{"compound": "KTbS₂(0001)/Cu₂CdGeTe₄(001)", "method": "ML-r2SCAN+rVV10 with HSE06 band edges", "remark": "4f levels left out", "Ev(film) - Ev(substrate) [eV]": 0.1}
{"compound": "Sc4GeSb2Te4", "space_group": "P2/m", "method": "ML-r2SCAN+rVV10", "estimated Eg [eV]": 0.0}